Approximate values from a learned model (not simulated directly)

1. amorphous K39Si38Ca23 oxide: ML-r²SCAN+rVV10 (remark: a learned potential made the glass) ΔEf -2.87 eV atom⁻¹
2. CsRbSiTeSe2(100) (space group I-4, tetragonal): ML-r²SCAN+rVV10 valence band maximum below the vacuum level 4.81 eV
3. NiSnSO5 (space group P2/m): ML-DFT (r2SCAN) static dielectric constant κ 15.4
4. H2CaF4(201) (space group Pbam, orthorhombic): ML-r²SCAN+rVV10 valence band maximum below the vacuum level 9.04 eV
5. TiSi2(010) (Cmcm)/SrSnO3(001) (Pnma): ML-r²SCAN+rVV10 with HSE06 band edges (remark: this method failed a lab check) electron barrier height -0.05 eV
6. amorphous Ni39Fe36B14Nb11: ML-DFT (r2SCAN) (remark: a learned potential made the glass) ΔEf -0.02 eV atom⁻¹
7. Li2ScZn7Sn3 intermetallic (space group Pm, monoclinic), neutral zinc monovacancy, μ_Zn at the Zn-rich limit: ML-DFT (r2SCAN) ΔEf -0.14 eV
8. Ag6NbVTe8 (silver niobium vanadium telluride) (space group P-42m, tetragonal), antisite niobium on the silver sublattice, at the allowed chemical potentials that minimize its formation energy: ML-r²SCAN+rVV10 with HSE06 band edges (remark: further charges may be stable) formation energy for EF in the middle of the band gap 2.45 eV
9. Br in Cu at 650 K: ML-DFT (r2SCAN) free energy change per solute atom on segregation from the bulk to grain boundaries -1.13 eV
10. MgAs4O7(310) (space group Pm-3m, cubic): ML-DFT (r2SCAN) valence band maximum below the vacuum level 5.98 eV
11. La3BeAlS7 (lanthanum beryllium aluminum sulfide) (space group P6_3, hexagonal), zirconium atom occupying a lanthanum lattice site: ML-hybrid DFT (HSE06) (remark: further charges may be stable) (-/0) level relative to the valence band maximum 2.77 eV
12. CaY3TiPS10 (space group C2/m, monoclinic): ML-r²SCAN+rVV10 shear modulus of elasticity 21.5 GPa